| compound | symmetry | method | static dielectric constant κ |
|---|---|---|---|
| calcium zirconium nitride (Ca4ZrN4) | P-1 | ML-r2SCAN | 14.6 |